Calculated results with some random noise added

| Compound | Space group | Case | Method | Remark | Result |
|---|---|---|---|---|---|
| hexagonal BN | - | antisite N on the B sublattice (NB) | approximate HSE | N_B(+2) may not be converged | (2+/+) double donor level above the valence band 0.48 eV |
| β-Ga2O3 | - | F dopant on an O site adjacent to a S dopant on an O site (FO–SO) | approximate HSE | - | binding energy for neutral pair from neutral constituents (> 0 is attractive) -0.02 eV |
| bixbyite In2O3 | Ia-3 | C on O's site next to Mg on In's site | approximate HSE | C_O–Mg_In(+3) has rearranged away from the named sites | binding energy for EF at the CBM (> 0 is attractive) 1.81 eV |
| quartz (SiO2) | P3_221 | P dopant on a Si site adjacent to a missing O atom (PSi–VO) | approximate HSE | - | binding energy for (P_Si-V_O)⁺ formed from P_Si⁺ + V_O⁰ (> 0 is attractive) 0.54 eV |
| alpha-Al2O3 | R-3c | C dopant on an Al site adjacent to a F dopant on an O site (CAl–FO) | approximate HSE | C_Al–F_O can rearrange into a lower defect | (2+/+) double donor level above the valence band 4.31 eV |
| 4H-SiC | - | Al dopant on a Si site adjacent to a Sc dopant on a Si site (AlSi–ScSi) | approximate HSE | - | (-/2-) double acceptor level above the valence band 1.02 eV |
| ZrSiO4 | I4_1/amd | Ti_i diffusion, zircon-type, doubly positive, unpaired electrons: 2 | approximate HSE | - | [0 0 1] migration barrier 0.03 eV |
| C | Fd-3m | Al on C's site next to Al on C's site | approximate HSE | - | (+/0) donor level above the valence band 0.11 eV |
| o-HfO2 | Pca2_1 | Sc dopant on a Hf site adjacent to a Ta dopant on a Hf site (ScHf–TaHf) | approximate HSE | some electrons of Sc_Hf–Ta_Hf(-4) may be the host's own | (2-/4-) transition level above the valence band 5.2 eV |
| wurtzite GaN | P6_3mc | Be dopant on a Ga site adjacent to a Mg dopant on a Ga site (BeGa–MgGa) | approximate HSE | - | binding energy for (Be_Ga-Mg_Ga)²⁻ formed from Be_Ga⁻ + Mg_Ga⁻ (> 0 is attractive) -0.48 eV |
| BAs | F-43m | Ta_i diffusion, zinc-blende, singly positive | approximate r²SCAN | - | 3D migration energy barrier Em 3.04 eV |
| hexagonal La2O3 | P-3m1 | Si on La's site next to Sr on La's site | approximate HSE | - | (0/2-) transition level below the conduction band 0.49 eV |